Machine-learning estimates, not calculations

Co2FeAl (110)/Pr (0001) interface; ML-predicted r²SCAN+rVV10; work of separation 3.05 J/m²
MgB2 (10-10)/ScAl3 (110) interface; ML-predicted r²SCAN+rVV10; work of separation 3.5 J/m²
MoB2 (10-14)/MgPd (111) interface; ML-predicted r²SCAN+rVV10; work of separation 2.81 J/m²
NaNO3 (10-14)/Ba3SiO5 (112) interface; ML-predicted r²SCAN+rVV10; work of separation 0.37 J/m²
Nb (111)/Co2MnSi (110) interface; ML-predicted r²SCAN+rVV10; work of separation 3.93 J/m²
Cmcm ZrSi(001) on P63/mmc Ru(10-11); ML-predicted r²SCAN+rVV10; work of separation 4.75 J/m²
PbI2 (0001) [4H polytype]/TlI (010) interface; ML-predicted r²SCAN+rVV10; work of separation 0.2 J/m²
Co2FeAl (100)/Ti (10-11) interface; ML-predicted r²SCAN+rVV10; work of separation 5.7 J/m²
Ag (001) deposited on Si-ended CoSi (111) (FeSi structure); ML-predicted r²SCAN+rVV10 (remark: this method has passed no lab check, and failed one on pairs that react); work of separation 2.38 J/m²
Pnma Ni2Si(101) on R-3m Sb2Te3(0001); ML-predicted r²SCAN+rVV10 (remark: this method failed a lab check: work of separation); work of separation 1.28 J/m²
Al (001) deposited on Bi2O3 (−101) (bismite structure); ML-predicted r²SCAN+rVV10 (remark: this method failed a lab check: a work of adhesion's change between two substrates); work of separation 1.11 J/m²
TiRe (100)/Ti (10-10) interface; ML-predicted r²SCAN+rVV10; work of separation 6.34 J/m²